ML estimates for real and hypothetical materials (not calculations).

1. amorphous Te₅₆Se₃₃Ge₁₁: ML-r2SCAN+rVV10 (remark: a learned potential made the glass) Young's modulus E 17.3 GPa
2. amorphous Ti50Ge35Te12Y3 oxide: ML-r2SCAN+rVV10 (remark: a learned potential made the glass) Young's modulus E 79 GPa
3. amorphous Nb₂O₅-SiO₂ (31.9 mol% SiO₂, balance Nb₂O₅): ML-r2SCAN+rVV10 (remark: a learned potential made the glass) Young's modulus E 62 GPa
4. amorphous Fe₆₇Mg₂₁Zr₁₂: ML-DFT-r2SCAN (remark: a learned potential made the glass; the modulus is about 15% above a fully relaxed glass's) Young's modulus E 97 GPa
5. amorphous Se₆₀Te₂₂Sb₁₈: ML-r2SCAN+rVV10 (remark: a learned potential made the glass) Young's modulus E 17.9 GPa
6. amorphous Al₂O₃-ZrO₂ (44.9 mol% Al₂O₃, balance ZrO₂): ML-r2SCAN+rVV10 (remark: a learned potential made the glass) Young's modulus E 148 GPa
7. amorphous TeO₂-doped ZnO (16 mol% TeO₂): ML-r2SCAN+rVV10 (remark: a learned potential made the glass) Young's modulus E 77 GPa
8. amorphous Al₂O₃/SnO₂-doped GeO₂ (15.6 mol% Al₂O₃ and 8.1 mol% SnO₂): ML-r2SCAN+rVV10 (remark: a learned potential made the glass) Young's modulus E 70 GPa